These calculated values have been blurred a little, so none is exact

wurtzite ZnO (P63mc), Pd_i diffusion, net charge 0
functional: approximate DFT-r2SCAN
migration barrier (in all three dimensions): 0.55 eV

ZrSiO4 (I41/amd), Cl migration by the vacancy mechanism, zircon-type, on O's site, paired with a vacancy of O, charge +1
functional: approximate DFT-r2SCAN
remark: At the highest saddle the closed shell isn't the lowest electronic state
migration barrier (in all three dimensions): 4.82 eV